A fitted model's guesses for materials that may not exist.

crystal, symmetry, method, formation energy [eV per atom]
Hf5Mn2Si, I4/mcm, ML-r2SCAN meta-GGA, -0.23